Surrogate-model predictions

compound; functional; remark; work of separation [J m-2]
cubic V3Si(111)/orthorhombic Y3Ge5(010) interface; estimated r²SCAN+rVV10; -; 3.16
Fd-3m HfW2(111) on Fm-3m Li3Sb(111); estimated r²SCAN+rVV10; this method failed a lab check: work of separation; 2
Ta(110) on TaN-ended TaN(0001) (ε-TaN structure); estimated r²SCAN+rVV10; this method has passed no lab check, and failed one on pairs that react; 4.36
orthorhombic CaTi2O4(010)/rhombohedral Ni3C(01-12) interface; estimated r²SCAN+rVV10; -; 2.6
Mn5Si3-type Ti5Si3(0001)/cubic ZnS(111)A interface; estimated r²SCAN+rVV10; this method failed a lab check: work of separation; 2.34
orthorhombic HfSi2(010)/cubic TiRu(111) interface; estimated r²SCAN+rVV10; -; 5.28
tetragonal CaHI(001)/orthorhombic Ca2Ge(001) interface; estimated r²SCAN+rVV10; -; 0.33
Mo(110)/TiC(001); estimated r²SCAN+rVV10; this method has passed no lab check, and failed one on pairs that react; 3.9
cubic RhSi(110)/cubic GaAs(110) interface; estimated r²SCAN+rVV10; this method failed a lab check: work of separation; 1.26
CoAl(110)/ReB2(10−10); estimated r²SCAN+rVV10; this method has passed no lab check, and failed one on pairs that react; 4.48
hcp Er(0001)/tetragonal NbRu(111) interface; estimated r²SCAN+rVV10; -; 4.15
I41/amd MoB(001) on I41md TaP(001); estimated r²SCAN+rVV10; -; 5.03
hexagonal VP(10-10)/trigonal CaMg2Sb2(10-11) interface; estimated r²SCAN+rVV10; this method failed a lab check: work of separation; 0.72
cubic ZrIr3(100)/hexagonal close-packed Os(10-11) interface; estimated r²SCAN+rVV10; -; 6.03
rhombohedral RbDyO2(10-14)/cubic CeO2(111) interface; estimated r²SCAN+rVV10; -; 0.97
TiSi2(001) (Fddd)/hexagonal NiSb(10-11) interface; estimated r²SCAN+rVV10; -; 3.25
hexagonal Sc5Ge3(0001)/tetragonal LaOF(101) interface; estimated r²SCAN+rVV10; this method failed a lab check: work of separation; 1.28
orthorhombic Cu3Sn(100)/cubic Rb2Se(111) interface; estimated r²SCAN+rVV10; this method failed a lab check: work of separation; 0.41
hexagonal ScB2(10-11)/body-centered cubic Nb(110) interface; estimated r²SCAN+rVV10; -; 4.07
I-4 Ni3P(101) on I4/mmm Pa(110); estimated r²SCAN+rVV10; -; 4.22
face-centered cubic Au(110)/hexagonal WC(10-10) interface; estimated r²SCAN+rVV10; -; 2.55
body-centered cubic V(100)/rhombohedral KNdTe2(0001) interface; estimated r²SCAN+rVV10; this method failed a lab check: work of separation; 0.36
orthorhombic CuSe2(101)/cubic ScN(100) interface; estimated r²SCAN+rVV10; this method failed a lab check: work of separation; 0.81
tetragonal MnGa(001)/rhombohedral MoB2(10-14) interface; estimated r²SCAN+rVV10; -; 4.23
α-SrBr2(100)/cubic Tl2PtCl6(111) interface; estimated r²SCAN+rVV10; -; 0.42
Pd(001)/HfC(110); estimated r²SCAN+rVV10; this method has passed no lab check, and failed one on pairs that react; 4.46
hexagonal BN(0001)/rhombohedral RbLaO2(10-14) interface; estimated r²SCAN+rVV10; -; 0.36
cubic BP(100)/trigonal BeF2(10-11) interface; estimated r²SCAN+rVV10; -; 1.3
CsCl-type YbPd(110)/orthorhombic Mo2C(111) interface; estimated r²SCAN+rVV10; -; 2.72
Fddd TiSi2(111) on P21/c Ag2SiS3(001); estimated r²SCAN+rVV10; this method failed a lab check: work of separation; 0.72
rutile-type IrO2(100)/cubic perovskite RbCaF3(110) interface; estimated r²SCAN+rVV10; this method failed a lab check: work of separation; 1.52
β-Co(111)/cubic PtAl(110) interface; estimated r²SCAN+rVV10; -; 3.23